ZnMg14O15 (space group I4/m) / ML-r2SCAN / electronic dielectric constant: 3.09
CdY2S4 (space group C2/m) / ML-HSE06 / electronic dielectric constant: 5.61